Surrogate-model predictions

We ran ML-predicted r2SCAN+rVV10 on cubic TaN (100) grown on NaCl-type LuN (100) (remark: this method failed a lab check: work of separation) and found that its work of separation is 1.29 J/m². We ran ML-predicted r2SCAN+rVV10 on tetragonal BaNb4O6 (001) grown on cubic AlAs (100) (remark: this method failed a lab check: work of separation) and found that its work of separation is 1.64 J/m².